Properties predicted by machine learning (not first-principles results).

When GeAs<sub>2</sub>Se<sub>5</sub> in No. 4 is calculated with ML-r2SCAN, the electronic part of the relative permittivity (ε<sub>el</sub>) is 7.10. We ran ML-r2SCAN on ZnAl2As2Te in Cmc21 and found that its high-frequency dielectric constant ε<sub>∞</sub> (r2SCAN) is 8.3. When PdMoGeO<sub>6</sub> in No. 102 is calculated with ML-HSE06, the electronic part of the relative permittivity (ε<sub>el</sub>) is 6.95. When Mg<sub>3</sub>MnCd<sub>9</sub>Te<sub>4</sub>S<sub>9</sub> in No. 108 is calculated with ML-r²SCAN0, the electronic part of the relative permittivity (ε<sub>el</sub>) is 5.18. We ran ML-r²SCAN and r²SCAN+rVV10 on Fr4Ge3AuI2Cl10 in P1 and found that its electronic part of the relative permittivity (ε<sub>el</sub>) is 3.95. When Ba<sub>3</sub>Ti<sub>2</sub>O<sub>7</sub> in No. 44 is calculated with ML-r2SCAN, the electronic part of the relative permittivity (ε<sub>el</sub>) is 4.97. We ran ML-r2SCAN on ordered Ba<sub>0.2</sub>Sr<sub>0.8</sub>O in No. 12 and found that its electronic part of the relative permittivity (ε<sub>el</sub>) is 3.60. We ran ML-r2SCAN on ScSbO4 in P2/c and found that its electronic part of the relative permittivity (ε<sub>el</sub>) is 4.16. When In<sub>2</sub>TeS<sub>4</sub> in No. 87 is calculated with ML-r²SCAN and r²SCAN+rVV10, the electronic part of the relative permittivity (ε<sub>el</sub>) is 7.22. We ran ML-r2SCAN on K<sub>2</sub>CaGe<sub>3</sub>Rh<sub>6</sub>Se<sub>18</sub> in No. 6 and found that its electronic part of the relative permittivity (ε<sub>el</sub>) is 10.2. We ran ML-HSE06 on CaAl<sub>2</sub>S<sub>4</sub> in No. 2 and found that its electronic part of the relative permittivity (ε<sub>el</sub>) is 4.39. When Ba<sub>3</sub>O<sub>4</sub>I<sub>2</sub> in No. 6 is calculated with ML-r²SCAN and r²SCAN+rVV10, the electronic part of the relative permittivity (ε<sub>el</sub>) is 3.61.